ScY/amorphous HfO2 interface, with 2 O/nm² at the interface / ML-r²SCAN (remark: a learned potential made the glass; this method failed a lab check) / gate electrode EWF 3.34 eV
In3Ta/amorphous Al2O3 interface / ML-r²SCAN (remark: a learned potential made the glass; this method failed a lab check) / gate electrode EWF 4.11 eV
largely disordered LuTa/amorphous ZrO2 interface, with 4.5 O/nm² at the interface / ML-r²SCAN (remark: a learned potential made the glass; this method failed a lab check) / gate electrode EWF 3.48 eV
crystalline W3Ti on amorphous HfSiO4 with 7 O/nm² between them / ML-r²SCAN (remark: a learned potential made the glass; this method failed a lab check) / gate electrode EWF 4.62 eV
crystalline ZrWN2 on amorphous SiO2 / ML-r²SCAN (remark: a learned potential made the glass; this method failed a lab check) / gate electrode EWF 4.40 eV
Ru3Rh/amorphous HfO2 interface, with 2 O/nm² at the interface / ML-r²SCAN (remark: a learned potential made the glass; this method failed a lab check) / gate electrode EWF 4.73 eV
crystalline Lu3MoN4/amorphous Al2O3 interface, with 7 O/nm² at the interface / ML-r²SCAN (remark: a learned potential made the glass; this method failed a lab check) / gate electrode EWF 4.90 eV
Sc3Ti/amorphous HfO2 interface, with 2 O/nm² at the interface / ML-r²SCAN (remark: a learned potential made the glass; this method failed a lab check) / gate electrode EWF 3.39 eV
Cu3Lu/amorphous HfSiO4 interface / ML-r²SCAN (remark: a learned potential made the glass; this method failed a lab check) / gate electrode EWF 3.85 eV
largely disordered AgZr/amorphous ZrO2 interface, with 7 O/nm² at the interface / ML-r²SCAN (remark: a learned potential made the glass; this method failed a lab check) / gate electrode EWF 3.63 eV
largely disordered La3Ir on amorphous Al2O3 / ML-r²SCAN (remark: a learned potential made the glass; this method failed a lab check) / gate electrode EWF 3.25 eV
crystalline ZnTiN2/amorphous HfO2 interface / ML-r²SCAN (remark: a learned potential made the glass; this method failed a lab check) / gate electrode EWF 4.10 eV